ML-r²SCAN+U gives tetragonal La2BeO4 (space group #138) a modulus of rigidity of 72 GPa.
ML-r²SCAN+rVV10 predicts that trigonal Fr6Cs6Cl5F5 (space group #164) has a modulus of rigidity of 6.7 GPa.